Machine-learning estimates, not calculations

crystal  symmetry  system  method  result
baddeleyite-type HfO2  -  substitutional Ag on the Hf site in the first coordination shell of the W_Hf substitutional defect  estimated HSE06  binding energy of the pair in charge state -1 1.75 eV
SiC  F-43m  I_Si with a neighbouring V_Si carrying total charge +1, 3C  estimated HSE06  activation energy for migration 5.75 eV